ML-r2SCAN+rVV10 predicts that W$_4$Sc$_3$CoLa$_4$O$_{24}$ (P1) has a compression modulus of 158 GPa.
ML-r2SCAN predicts that BaRhCd (C2/m) has a compression modulus of 38 GPa.